# Properties predicted by machine learning for known or invented materials (not simulated directly)

Formula & Space group & Theory & Transverse sound velocity [km/s] \\
\hline
Au2 Ga1 Hg4 Pu1 & C2/c & ML-r2SCAN & 1.023 \\
Ga3 La2 Sr1 & P4/mmm & ML-r2SCAN & 2.16 \\
Ag1 Al2 Si1 Sr1 & Imm2 & ML-r2SCAN & 3.33 \\
Co3 Hf1 Rh2 & P$\bar{3}$m1 & ML-r2SCAN & 2.45 \\
Ba3Ni7Au2 & R-3m & ML-r2SCAN & 1.73 \\
BaIrAs & P213 & ML-r2SCAN & 1.77 \\
P1 S5 Y3 & I4/mcm & ML-r2SCAN & 2.94 \\
Fe2 Ge5 Se4 Sm1 Y4 & P3m1 & ML-r2SCAN+rVV10 & 2.65 \\